an ML model of a dielectric-dependent hybrid with spin–orbit coupling predicts that the β-In0.5Al1.5O3/β-Ga0.75Al1.25O3 heterojunction grown on β-Al0.5Ga1.5O3(001) (remark: this method failed a lab check) has a band offset CBM(β-Al1.25Ga0.75O3) − CBM(β-Al1.5In0.5O3) of 0.34 eV.
an ML model of a dielectric-dependent hybrid with spin–orbit coupling predicts that the La0.5Bi0.5Al0.75Sc0.25O3/K0.5Na0.5Ta0.75Nb0.25O3 heterojunction grown on Ba0.5Pb0.5HfO3(001) (remark: this method failed a lab check) has a band offset CBM(K0.5Na0.5Ta0.75Nb0.25O3) − CBM(La0.5Bi0.5Al0.75Sc0.25O3) of -0.77 eV.
an ML model of a dielectric-dependent hybrid with spin–orbit coupling predicts that the LaScO3/Y0.5La0.5ScO3 heterojunction grown on SrTiO3(001) (remark: this method failed a lab check) has a band offset CBM(La0.5Y0.5ScO3) − CBM(LaScO3) of 0.09 eV.
an ML model of a dielectric-dependent hybrid with spin–orbit coupling gives LaLuO3/BaHf0.5Sn0.5O3 on LaInO3(001) (remark: this method failed a lab check) a band offset CBM(BaHf0.5Sn0.5O3) − CBM(LaLuO3) of -0.88 eV.
an ML model of a dielectric-dependent hybrid with spin–orbit coupling gives the BiAlO3/CaSnO3 heterojunction grown on LaInO3(001) (remark: this method failed a lab check) a band offset CBM(CaSnO3) − CBM(BiAlO3) of 0.60 eV.
an ML model of a dielectric-dependent hybrid with spin–orbit coupling gives the Ba0.5Ca0.5Hf0.25Sn0.75O3/BiLu0.75Sc0.25O3 heterojunction grown on La0.5Bi0.5Al0.25In0.75O3(001) (remark: this method failed a lab check) a band offset CBM(BiSc0.25Lu0.75O3) − CBM(Ba0.5Ca0.5Hf0.25Sn0.75O3) of 0.25 eV.
an ML model of a dielectric-dependent hybrid with spin–orbit coupling gives the Pb0.5Sr0.5HfO3/Pb0.5Sr0.5TiO3 heterojunction grown on PbSnO3(001) (remark: this method failed a lab check) a band offset CBM(Sr0.5Pb0.5TiO3) − CBM(Sr0.5Pb0.5HfO3) of -1.53 eV.
an ML model of a dielectric-dependent hybrid with spin–orbit coupling predicts that SrZrO3/AgTaO3 on KTa0.75Nb0.25O3(001) (remark: this method failed a lab check) has a band offset CBM(AgTaO3) − CBM(SrZrO3) of -1.64 eV.
an ML model of a dielectric-dependent hybrid with spin–orbit coupling gives the β-AlGaO3/β-Al0.25In0.25Ga1.5O3 heterojunction grown on β-Al0.25In0.25Ga1.5O3(010) (remark: this method failed a lab check) a band offset CBM(β-Al0.25In0.25Ga1.5O3) − CBM(β-AlGaO3) of -1.04 eV.
an ML model of a dielectric-dependent hybrid with spin–orbit coupling gives AgNbO3/Ba0.5Sr0.5Hf0.25Ti0.75O3 on SrTi0.75Ge0.25O3(001) (remark: this method failed a lab check) a band offset CBM(Ba0.5Sr0.5Hf0.25Ti0.75O3) − CBM(AgNbO3) of 0.60 eV.
an ML model of a dielectric-dependent hybrid with spin–orbit coupling predicts that the Na0.5K0.5TaO3/BiScO3 heterojunction grown on La0.5Y0.5ScO3(001) (remark: this method failed a lab check) has a band offset CBM(BiScO3) − CBM(K0.5Na0.5TaO3) of 0.54 eV.
an ML model of a dielectric-dependent hybrid with spin–orbit coupling gives the β-Y0.25In0.25La1.5O3/β-Ga1.25Al0.75O3 heterojunction grown on β-Al0.25Ga1.75O3(010) (remark: this method failed a lab check) a band offset CBM(β-Al0.75Ga1.25O3) − CBM(β-Y0.25In0.25La1.5O3) of -0.63 eV.
an ML model of a dielectric-dependent hybrid with spin–orbit coupling predicts that the PbHfO3/KNbO3 heterojunction grown on K0.5Na0.5Ta0.75Nb0.25O3(001) (remark: this method failed a lab check) has a band offset CBM(KNbO3) − CBM(PbHfO3) of -0.89 eV.
an ML model of a dielectric-dependent hybrid with spin–orbit coupling gives the β-Ga1.75In0.25O3/β-AlGa0.5In0.5O3 heterojunction grown on β-Lu0.75Sc1.25O3(−201) (remark: this method failed a lab check) a band offset CBM(β-AlIn0.5Ga0.5O3) − CBM(β-In0.25Ga1.75O3) of 0.36 eV.
an ML model of a dielectric-dependent hybrid with spin–orbit coupling predicts that the LaScO3/Ba0.5Sr0.5Zr0.5Ge0.5O3 heterojunction grown on SrTiO3(001) (remark: this method failed a lab check) has a band offset CBM(Ba0.5Sr0.5Zr0.5Ge0.5O3) − CBM(LaScO3) of -0.17 eV.
an ML model of a dielectric-dependent hybrid with spin–orbit coupling gives La0.5Bi0.5ScO3/KTa0.5Sb0.5O3 on SrTiO3(001) (remark: this method failed a lab check) a band offset CBM(KTa0.5Sb0.5O3) − CBM(La0.5Bi0.5ScO3) of 0.13 eV.